Estimates, from a fitted model

# ML-estimated enthalpy of formation [eV/atom]; ML-estimated linear thermal expansion coefficient [10⁻⁶/K]; ML-estimated volume per atom [Å³/atom]; ML-estimated thermal conductivity [W/(m K)]; ML-estimated rigidity modulus [GPa]
TeZn2O5 = -1.53 10 11.46 3.8 54
RbGaH4 = -0.23 37 17.15 2.0 6.0
Ga3V5 = -0.26 11 14.23 6.0 78
Se2N2IS2O3F3 = -0.74 30 19.04 1.1 5.8
K2Cr2S7 = -0.89 22 23.7 1.5 12.1
Li6W4Sn3O18 = -2.16 15 11.59 2.2 43.0
Li4S3 = -1.25 27 16.61 2.8 18.5
Mn7P3 = -0.51 18 12.21 4.3 72
Co2Te3N8 (C2/c, monoclinic) = 0.51 20 17.26 4.8 16.7
ErCd = -0.39 15 24.9 22 31.1
Rb4HgBr6 = -1.64 37 36.8 0.45 5.9
MnCl2O6 = -0.40 36 15.40 2.7 10.5
AlFeTe3 (Pnma, orthorhombic) = -0.37 14 26.9 1.5 16.5
Ta5Nb2CuPd = -0.11 7.4 17.00 10 81
Pt0.3Ag0.7 = -0.02 13 16.26 200 48.0
LaSb2TeBr7 = -1.12 25 33.6 0.46 9.2
ZrNF (P21/c, monoclinic) = -2.81 9 12.40 6.7 85
CaCoSiClO4 = -2.58 12 13.61 3.0 39.3
MnH2SeO5 = -1.24 18 11.11 1.7 21.0
Bi2Ni(SeO3)4 = -1.06 16 14.58 1.3 25.0
GeCl2 (Ibam, orthorhombic) = -0.91 29 26.4 1.6 8.4
Ni3As = -0.32 14 11.69 14 54
V8Co = -0.10 9 13.41 25 61
Sn2CF5 = -1.99 26 16.90 0.9 8.3